Output of a DFT surrogate for materials that may not exist:

We ran ML-r2SCAN+rVV10 on amorphous Bi60B40 oxide (remark: a learned potential made the glass) and found that its elastic modulus is 47 GPa.
When melt-quenched amorphous C41H44Si15 (mass density 1.772 g cm⁻³) is calculated with ML-r2SCAN+rVV10 (remark: a learned potential made the glass), the elastic modulus is 80 GPa.
When melt-quenched amorphous Al2O3–CaO–SiO2 (25 mol% Al2O3, 45 mol% CaO, 30 mol% SiO2) is calculated with ML-r2SCAN+rVV10 (remark: a learned potential made the glass), the elastic modulus is 86 GPa.
When amorphous Hf54Si27La19 oxynitride with 30% N is calculated with ML-r2SCAN+rVV10 (remark: a learned potential made the glass), the elastic modulus is 123 GPa.
When amorphous Te44Sb20Ge36 is calculated with ML-r2SCAN+rVV10 (remark: a learned potential made the glass), the elastic modulus is 29 GPa.
We ran ML-r2SCAN+rVV10 on melt-quenched amorphous Si16Te51Se16S17 (at.%) (remark: a learned potential made the glass) and found that its elastic modulus is 16 GPa.
When melt-quenched amorphous Sc29N19O9H43 (at.%, mass density 2.432 g cm⁻³) is calculated with ML-r2SCAN+rVV10 (remark: a learned potential made the glass), the elastic modulus is 157 GPa.
We ran ML-r2SCAN+rVV10 on melt-quenched amorphous In2O3–Al2O3–SnO2–ZnO (28.4 mol% In2O3, 20.9 mol% Al2O3, 35.8 mol% SnO2, 14.9 mol% ZnO) (remark: a learned potential made the glass) and found that its elastic modulus is 121 GPa.
We ran ML-r2SCAN+rVV10 on melt-quenched amorphous SnO2–ZnO–Sc2O3 (57.5 mol% SnO2, 32 mol% ZnO, 10.5 mol% Sc2O3) (remark: a learned potential made the glass) and found that its elastic modulus is 123 GPa.
When melt-quenched amorphous Bi0.57B0.43O0.6N0.6 is calculated with ML-r2SCAN+rVV10 (remark: a learned potential made the glass), the elastic modulus is 53 GPa.
When melt-quenched amorphous Hf24Ge50Te26 (at.%) is calculated with ML-r2SCAN+rVV10 (remark: a learned potential made the glass), the elastic modulus is 60 GPa.
We ran ML-r2SCAN+rVV10 on melt-quenched amorphous Zr91N9 (at.%, mass density 2.368 g cm⁻³) (remark: a learned potential made the glass) and found that its elastic modulus is 86 GPa.